Estimated by a model fitted to DFT

formula; method; remark; separation work [J/m2]
Pm-3m TiRu(110) on Ia-3 Y2O3(110); ML-r2SCAN+rVV10; this method failed a lab check: work of separation; 1.8
Pd(100)/ZrGeTe4(010) interface; ML-r2SCAN+rVV10; this method failed a lab check: work of separation; 1.8